{"compound": "Sc2Ni3TiAl4 intermetallic", "space_group": "P-4m2, no. 115", "method": "ML-DFT (r2SCAN)", "maximum plasma frequency [eV]": 4.09}